Estimated by a model fitted to DFT

Compound; Functional; Remark; W_sep [J m⁻²]
I4/mmm In(101) on R-3m RbSmS2(11-20); ML-predicted r2SCAN+rVV10; this method failed a lab check: work of separation; 0.7
hexagonal close-packed Os(0001) covered by orthorhombic Ni2Si(100); ML-predicted r2SCAN+rVV10; -; 4.4